AsO2 (arsenic dioxide) (No. 62) / ML-r²SCAN+rVV10 / effective mass of a hole (m*h): 3 m_e
sodium chromium niobium oxide NaCrNbO6 (No. 42) / ML-r²SCAN+U / effective mass of a hole (m*h): 4 m_e
C12F12Cl2GaN (P21) / ML-r²SCAN+rVV10 / effective mass of a hole (m*h): 9 m_e
KFe2AsO2F6 (I4/mmm) / ML-r²SCAN+U / effective mass of a hole (m*h): 4 m_e
PaZrMoO6 (Cc) / ML-r²SCAN+U / effective mass of a hole (m*h): 8 m_e
barium calcium oxide BaCa2O3 (No. 12) / ML-r²SCAN, averaged at 300 K, over all directions / average hole effective mass: 1.6 m_e
S4SiSr2 (No. 62) / ML-r²SCAN+rVV10 / effective mass of a hole (m*h): 1.7 m_e
potassium sodium chloride K5NaCl6 (No. 12) / ML-r²SCAN+rVV10 / effective mass of a hole (m*h): 5 m_e